{"compound": "bcc Li (110)/cubic TaN (100)", "method": "ML-r2SCAN+rVV10", "remark": "this method failed a lab check", "interface separation energy [J m⁻²]": 1.71}
{"compound": "film of CsCl-type SmRh (110) on cubic LaAlO₃ (110)", "method": "ML-r2SCAN+rVV10 with HSE06 band edges", "remark": "this method failed a lab check; 4f levels left out", "Schottky barrier height for electrons [eV]": 0.76}
{"compound": "Al₂SnSe₄", "space_group": "#227", "method": "ML-r2SCAN+rVV10", "electron band mass [mₑ]": 0.53}
{"compound": "β-Al0.5Ga1.5O3/β-Al0.25In0.25Ga1.5O3 on β-Ga2O3(−201)", "method": "an ML model of a dielectric-dependent hybrid+SOC", "remark": "this method failed a lab check", "VBO (β-Al₀.₅Ga₁.₅O₃ − β-Al₀.₂₅In₀.₂₅Ga₁.₅O₃) [eV]": -0.14}